crystal; symmetry; system; method; remark; acceptor level (0/−) below E_c [eV]
Na2Se3Si; P21/c; V_Na center; ML-r2SCAN with HSE06 band edges; further charges may be stable; 2.6
C7H10Al3FNO12Nb3; P-1; V_H center; ML-r2SCAN+rVV10 with HSE06 band edges; further charges may be stable; 0.3
BO3Y; P21/m; V_O center; ML-r2SCAN with HSE06 band edges; further charges may be stable; 0.9
Ag2GeS3; Cm; V_Ag center; ML-r2SCAN with HSE06 band edges; further charges may be stable; 1.5
In2O(PO4); P-1; N on O's site; ML-r2SCAN with HSE06 band edges; further charges may be stable; 2.0
BiO4Sb; C2/c; Sn_Bi center; ML-HSE06; further charges may be stable; 2.0
Sc3Al5O12; Pmna; interstitial O; ML-r2SCAN with HSE06 band edges; further charges may be stable; 3.2
CdGaAsSe; R3m; Ge on As's site; ML-DD-RSH-CAM; further charges may be stable; 1.0
BiCa3N; Pm-3m; In_Bi center; ML-r2SCAN with HSE06 band edges; further charges may be stable; 0.8
As2Se3; P21/c; C_As center; ML-HSE06; further charges may be stable; 1.2
BeO; P63mc; Li_Be center; ML-HSE06; further charges may be stable; 6.9
As4Cd2GeSi; I-4; Li_Cd center; ML-DD-RSH-CAM; further charges may be stable; 1.0